Estimates for ideal, clean interfaces

formula; functional; remark; result
tetragonal PaAs2(001)/3C-Ag(110) junction; ML-r²SCAN+rVV10; -; separation work 1.51 J/m2
cubic GaP(110)/cubic KBr(110) junction; ML-r²SCAN+rVV10; -; separation work 0.3 J/m2
Rh(001) on B-ended MoB2(0001) (rhombohedral MoB2 structure); ML-r²SCAN+rVV10; this method has passed no lab check, and failed one on pairs that react; ideal work of separation (W_sep) 5.15 J/m2
cubic AlAs(100)/tetragonal BaSrTi2O6(110) [perovskite (100)] junction; ML-r²SCAN+rVV10; -; separation work 1.79 J/m2
hexagonal Nb3S4(10-10)/cubic YPd3(110) junction; ML-r²SCAN+rVV10; -; separation work 2.01 J/m2
hexagonal close-packed Os(10-10)/orthorhombic CaBr2(110) junction; ML-r²SCAN+rVV10; this method failed a lab check: work of separation; separation work 0.52 J/m2
hexagonal MoC(10-10)/tetragonal LaCuOSe(100) junction; ML-r²SCAN+rVV10; this method failed a lab check: work of separation; separation work 1.34 J/m2
AlB2-type ThNi2(10-10)/marcasite-type NiSb2(110) junction; ML-r²SCAN+rVV10; -; separation work 3.67 J/m2
P2/c ZnWO4(111) on Fm-3m PbTe(110); ML-r²SCAN+rVV10; -; separation work 0.48 J/m2
cubic YH2(111)/cubic AcH2(111) junction; ML-r²SCAN+rVV10; -; separation work 0.79 J/m2
hexagonal Zr3Al3C5(0001)/trigonal CuScS2(11-20) junction; ML-r²SCAN+rVV10; this method failed a lab check: work of separation; separation work 1.85 J/m2
Ni(111) on a MoO2(100) substrate; ML-r²SCAN+rVV10; this method has passed no lab check, and failed one on pairs that react; ideal work of separation (W_sep) 2.05 J/m2